Estimates for ideal, clean interfaces

SnTe(100) (Fm-3m) covered by Pm(0001) (P63/mmc) / ML-predicted r2SCAN+rVV10 (remark: this method failed a lab check: work of separation) / interface separation energy: 2.13 J/m2
YNbO4(22-1) (C2/c) covered by Pr2O3(0001) (P-3m1) / ML-predicted r2SCAN+rVV10 / interface separation energy: 1.72 J/m2